Estimated by a model fitted to DFT

AlN (P63mc), migration of interstitial cobalt, wurtzite, charge +3; ML-r2SCAN; migration barrier 2.86 eV
c-In2O3, Al on In's site next to interstitial Ni; estimated HSE06 (remark: shallow levels aren't counted); ε(+2/+1) above the valence band maximum 2.14 eV
CuAu-I ordered InGaAs2 (P-4m2), Lu substituting for Ga next to a vacancy on the Ga site, an ordered alloy; ML-estimated HSE06 (remark: shallow levels aren't counted); transition level for -2/-3 relative to the VBM 0.61 eV
zinc-blende GaAs (F-43m), Sb on Ga's site next to Se on As's site; ML-predicted HSE06; binding energy of the complex formed via Sb_Ga(+2) + Se_As(+1) + 2 e⁻ → Sb_Ga–Se_As(+1) 0.12 eV